Output of a DFT surrogate (not first-principles results).

Within ML-HSE06, Sr5SnTe6 in C2/m is found to have an estimated band gap of 2.49 eV.
Within ML-G0W0 with spin-orbit coupling, Ba4ZrP4 in P42/nmc is found to have an estimated band gap of 1.66 eV.